Surrogate-model predictions

monoclinic gallium oxide, nitrogen-magnesium pair (Nᵢ–Mg(Ga)); ML-predicted HSE06 (remark: shallow levels aren't counted); transition level above valence band (-1/-2) 3.33 eV
diamond cubic silicon, palladium-arsenic pair (Pd(Si)–As(Si)); surrogate HSE06 (remark: shallow levels aren't counted); transition level above valence band (+1/0) 0.55 eV